Surrogate-model predictions for real and hypothetical materials

Q: What does ML-r2SCAN meta-GGA give for HfO12Ti3V2 (P-1)?
A: The E_f is -3.13 eV/atom.